The following values are all machine-learning estimates of the named functional's results, rather than calculations or measurements. Some random noise has been added.

For O on Si's site next to interstitial Pt in zinc-blende SiGe (F-43m, an ordered alloy), the pair binding energy (positive means attraction) for neutral defects at the estimated HSE06 hybrid DFT level of theory is 2.1 eV.
Applied to the Nb-H pair (Nb_Ge–H_Ge) in diamond-cubic Ge, estimated HSE06 hybrid DFT gives the binding energy for neutral pair from neutral constituents (> 0 is attractive) as about 2.4 eV.
System: the Hf-Ni pair (Hf_{Si}–Ni_{Ge}) in zinc-blende SiGe (modeled as an ordered alloy); functional: estimated HSE06 hybrid DFT; binding energy for neutral pair from neutral constituents (isolated defects minus complex): 1.6 eV.
This section concerns the dopant-decorated vacancy Bi2SV in diamond-cubic Ge (Fd-3m) (remark: all defects neutral), whose cumulative binding energy in estimated HSE06 hybrid DFT is 5.85 eV.
Modelling a nearest-neighbor Y(Si)–Na(Ge) pair in zinc-blende SiGe (F-43m, long-range-ordered alloy) with estimated HSE06 hybrid DFT, one finds that the binding energy of the complex (positive if bound) for neutral pair from neutral constituents is 3.41 eV.
Within the estimated HSE06 hybrid DFT approximation, the incremental interstitial binding energy for a single gold interstitial trapped by a vacancy decorated with four C on adjacent substitutional sites in diamond-cubic Ge (remark: all defects neutral) takes the value about 4.2 eV.
If you need the association energy for neutral defects (positive if bound) for the sulfur–manganese complex (S_i–Mn_i) in zincblende SiGe (F-43m, #216, modeled as an ordered alloy), estimated HSE06 hybrid DFT gives 0.9 eV.
